## Rb3IrF6 (C2/m, #12)
ML-r²SCAN results
electron band mass: 3.1 m_e

## LiI(110) (Fm-3m)/RbCaF3(110) (Pm-3m) stack
ML-r²SCAN+rVV10 with HSE06 band edges results
ΔE_v (film relative to the substrate): 3.90 eV

## Cs4KReO6 (C2/m, #12)
ML-r²SCAN results
valence-band hole effective mass: 7.4 m_e

## Pd5Ag2Si3 (Pnma, #62)
ML-r²SCAN results
predicted band gap: 0.00 eV

## CaV3O8 (Cm, #8)
ML-r²SCAN results
electron band mass: 3.4 m_e

## Hf2VZn3 (Cm, #8), (11-2) face
an ML model of the study of adsorption in HSE06 (starting from r²SCAN's structures) results
DFT-HSE06 adsorption energy of atomic hydrogen: -1.07 eV

## Rh2TaSn (Fm-3m, #225)
ML-PBEsol results
room-temperature resistivity: 135 μΩ cm

## junction between β-AlIn0.5Ga0.5O3 and β-(Al0.25Ga0.75)2O3, coherently strained to (001)-oriented β-Al0.25Ga1.75O3
an ML model of a dielectric-dependent hybrid+SOC results
remark: this method failed a lab check
ΔE_c (second layer relative to the first layer): 0.28 eV

## Y3Al2 (P42/mnm)
ML-r²SCAN results
average linear thermal expansion coefficient at 300 K: 11.1 ppm/K

## Ag4HgGe2S7 (Cc, #9), Tb(Hg) defect
ML-HSE06 results
remark: further charges may be stable; 4f levels left out
(+/0) donor level above the valence band: 1.62 eV

## Ge0.71Zr0.15Ga0.14Ox glass
ML-r²SCAN+rVV10 results
remark: a learned potential made the glass
ρ: 4.18 g/cc

## junction between Ca0.5Pb0.5HfO3 and La0.5Bi0.5In0.5Y0.5O3, coherently strained to (001)-oriented Ba0.5Ca0.5ZrO3
an ML model of a dielectric-dependent hybrid+SOC results
remark: this method failed a lab check
ΔE_v (first layer relative to the second layer): 0.18 eV

## ZrNbTe (P4/nmm, #129)
ML-r²SCAN results
bulk modulus B_0: 46.3 GPa

## Ga2AsP(100) (P-4m2) [zincblende (110)]/ZnO(11-20) (P63mc) stack
ML-r²SCAN+rVV10 with HSE06 band edges results
ΔE_v (film relative to the substrate): 1.97 eV

## Zn0.5625Cd0.4375Se/MgS on InP(110)
ML-HSE06+SOC results
remark: this method failed a lab check
ΔE_c (second layer relative to the first layer): 0.98 eV

## junction between ZnSTe (Te content 50%) and AlAsP (P content 37.5%), coherently strained to (001)-oriented Zn0.5Cd0.5Te
ML-HSE06+SOC results
remark: this method failed a lab check
ΔE_c (second layer relative to the first layer): -0.31 eV

## WMoO6 (P-1, #2), (100) face
ML-r²SCAN+U+rVV10 results
ionisation energy: 8.29 eV

## CaCr2O7 (P42/nbc)
ML-HSE06 results
predicted band gap: 3.70 eV

## Nb3SeCl7 (P3m1, #156)
ML-r²SCAN+rVV10 results
electron band mass: 3.8 m_e

## Ti2BiSbTe7Pt2 (P2/m, #10)
ML-r²SCAN+rVV10 results
remark: without LO-TO splitting
top zone-centre optical mode: 250 cm⁻¹

## hafnium strontium aluminum oxynitride glass (Hf0.66Sr0.3Al0.04O0.64N0.693)
ML-r²SCAN+rVV10 results
remark: a learned potential made the glass
ρ: 7.81 g/cc

## H22C14SN10O7 (P2, #3)
ML-r²SCAN+rVV10 results
valence-band hole effective mass: 9.3 m_e

## P63/mmc Mg(0001) on Pm-3m ZrFe(111)
ML-r²SCAN+rVV10 results
remark: this method failed a lab check
work of interfacial separation: 2.60 J m⁻²

## SrCu5 (P6/mmm, #191), Cu–Sr antisite pair, charge: 0
ML-r²SCAN results
antisite pair formation energy (nearby sites): 2.93 eV